Machine-learning estimates for materials that may not exist:

[ML-r2SCAN+rVV10] NaTlBr4 [I-4], (100) face: ionization energy = 7.5 eV
[ML-r2SCAN+rVV10] ZnPS [Pbca], (100) face: ionization energy = 5.4 eV
[ML-r2SCAN] SrCaZnF6 [P21/c], (102) face: ionization energy = 7.6 eV
[ML-r2SCAN] Sr3SnSe5 [P4/ncc], (100) face: ionization energy = 4.8 eV
[ML-r2SCAN+rVV10] Be2GeTe4 [I-42m], (101) face: ionization energy = 5.3 eV
[ML-r2SCAN+rVV10] DyZnAsO [P21/m], (11-1) face (remark: 4f levels left out): ionization energy = 4.2 eV
[ML-r2SCAN+U] C12H13N3O4S [P-1], (001) surface: ionization energy = 5.6 eV
[ML-r2SCAN] AgHg2AlTe4 [I-42m], (102) surface: ionization energy = 5.3 eV
[ML-r2SCAN] Ta6I13F [Aea2], (100) face: ionization energy = 5.2 eV
[ML-r2SCAN] KTb4TiBO10 [F-43m], (110) face (remark: 4f levels left out): ionization energy = 4.9 eV
[ML-r2SCAN+rVV10] C9H15GdO12 [Cc], (11-2) face: ionization energy = 6.3 eV
[ML-r2SCAN] Cu2CdAl2Se5 [C2221], (011) face: ionization energy = 5.3 eV